Approximate values from a learned model

ML-r2SCAN+U gives monoclinic Co2F7Rb3 (space group C2, No. 5) a valence-band density-of-states effective mass of 24.6 m₀.
ML-DFT-r2SCAN predicts that SrAg2SiO4 (space group I222) has a valence-band density-of-states effective mass of 1.18 m₀.
ML-DFT-r2SCAN gives Ga2(SeO4)3 (space group R-3) a valence-band density-of-states effective mass of 18.5 m₀.
ML-DFT-r2SCAN gives triclinic Bi15Li3O16S8 (space group P1, No. 1) a valence-band density-of-states effective mass of 4.0 m₀.
ML-r2SCAN+rVV10 predicts that monoclinic C2H14B2O2 (space group P21/c, No. 14) has a valence-band density-of-states effective mass of 9.1 m₀.
ML-r2SCAN+rVV10 gives monoclinic GaLiSe3Zn (space group Cm, No. 8) a valence-band density-of-states effective mass of 1.47 m₀.
ML-DFT-r2SCAN gives rhombohedral F12Ga3Na2Tl (space group R-3m, No. 166) a valence-band density-of-states effective mass of 14.9 m₀.
ML-r2SCAN+U predicts that orthorhombic Fe2H2LiO8V (space group P21212, No. 18) has a valence-band density-of-states effective mass of 8.5 m₀.